Estimates for ideal, clean interfaces

rhombohedral Ni3S2 (10-11)/tetragonal ZnSiAs2 (100) by ML-predicted r2SCAN+rVV10 (remark: this method failed a lab check: work of separation) → work of separation 0.78 J/m²
cubic Cu3TaSe4 (100)/cubic C (100) by ML-predicted r2SCAN+rVV10 → work of separation 1.25 J/m²
Im-3m K(100) on R-3 La4Ti3O12(10-14) by ML-predicted r2SCAN+rVV10 (remark: this method failed a lab check: work of separation) → work of separation 0.7 J/m²
hexagonal ZnS (0001)A [4H polytype]/monoclinic PbTi3O7 (001) by ML-predicted r2SCAN+rVV10 → work of separation 0.98 J/m²
hexagonal Ti2AlC (0001)/cubic ZnS (110) by ML-predicted r2SCAN+rVV10 (remark: this method failed a lab check: work of separation) → work of separation 2.98 J/m²
tetragonal NbAs (103)/trigonal Ta2C (0001) by ML-predicted r2SCAN+rVV10 → work of separation 3.84 J/m²
cubic FeCo (110)/orthorhombic PdGe (111) by ML-predicted r2SCAN+rVV10 → work of separation 3.45 J/m²
cubic K2SnCl6 (100)/rhombohedral BaSiF6 (10-10) by ML-predicted r2SCAN+rVV10 → work of separation 0.49 J/m²
antifluorite Ir2P (111)/tetragonal Mo2N (101) by ML-predicted r2SCAN+rVV10 → work of separation 4.97 J/m²
MgF2 (100)–Ba (110) interface by ML-predicted r2SCAN+rVV10 (remark: this method failed a lab check: a work of adhesion's change between two substrates) → work of separation 0.43 J/m²
B3 BeTe (100)/tetragonal BaTe2 (101) by ML-predicted r2SCAN+rVV10 → work of separation 0.84 J/m²
cubic Ta3Al2C (110)/MgCu2-type ScNi2 (110) by ML-predicted r2SCAN+rVV10 → work of separation 4.44 J/m²